A fitted model's guesses for real and hypothetical materials (not simulated directly).

With ML-r2SCAN, quasi-harmonic to first order, we obtain for hexagonal V$_4$GaSnN$_2$ [P$\bar{6}$m2, no. 187] a r²SCAN orientation-averaged coefficient of linear thermal expansion at 300 K of 10.0 ×10⁻⁶ K⁻¹.
Calculations on trigonal AlPTe$_3$ [P$\bar{3}$1m, no. 162] with ML-r2SCAN+rVV10, quasi-harmonic to first order yield a r²SCAN orientation-averaged coefficient of linear thermal expansion at 300 K of 15.0 ×10⁻⁶ K⁻¹.
With ML-r2SCAN+rVV10, quasi-harmonic to first order, we obtain for Zn4P2Te [Fd-3m] a r²SCAN orientation-averaged coefficient of linear thermal expansion at 300 K of 12.8 ×10⁻⁶ K⁻¹.
With ML-r2SCAN, we obtain for rhombohedral CaLa$_2$ZrO$_6$ [R$\bar{3}$, no. 148] an α$_V$/3 at 300 K of 9.5 ×10⁻⁶ K⁻¹.
Calculations on rhombohedral HfTaN$_2$ [R$\bar{3}$m, no. 166] with ML-r2SCAN, quasi-harmonic to first order yield a r²SCAN orientation-averaged coefficient of linear thermal expansion at 300 K of 6.9 ×10⁻⁶ K⁻¹.
With ML-r2SCAN+rVV10, quasi-harmonic to first order, we obtain for tetragonal Ti$_2$WGa [P4/mmm, no. 123] a r²SCAN orientation-averaged coefficient of linear thermal expansion at 300 K of 7.2 ×10⁻⁶ K⁻¹.
With ML-r2SCAN, we obtain for orthorhombic LaBiSe$_3$ [Cmcm, no. 63] an α$_V$/3 at 300 K of 13.7 ×10⁻⁶ K⁻¹.
With ML-r2SCAN, quasi-harmonic to first order, we obtain for monoclinic ZnV$_2$O$_6$ [P2$_1$/c, no. 14] a r²SCAN orientation-averaged coefficient of linear thermal expansion at 300 K of 11.4 ×10⁻⁶ K⁻¹.
Calculations on tetragonal AlTh$_4$P$_4$ [I4/mmm, no. 139] with ML-r2SCAN, quasi-harmonic to first order yield a r²SCAN orientation-averaged coefficient of linear thermal expansion at 300 K of 7.9 ×10⁻⁶ K⁻¹.
Calculations on tetragonal KCuC$_2$ [P4$_2$/mmc, no. 131] with ML-r2SCAN, quasi-harmonic to first order yield a r²SCAN orientation-averaged coefficient of linear thermal expansion at 300 K of 19.7 ×10⁻⁶ K⁻¹.
With ML-r2SCAN, quasi-harmonic to first order, we obtain for monoclinic NaBaBO$_3$ [C2/c, no. 15] a r²SCAN orientation-averaged coefficient of linear thermal expansion at 300 K of 17.4 ×10⁻⁶ K⁻¹.
Calculations on rhombohedral La$_9$Sc$_4$B$_3$O$_{16}$ [R$\bar{3}$m, no. 166] with ML-r2SCAN, quasi-harmonic to first order yield a r²SCAN orientation-averaged coefficient of linear thermal expansion at 300 K of 8.4 ×10⁻⁶ K⁻¹.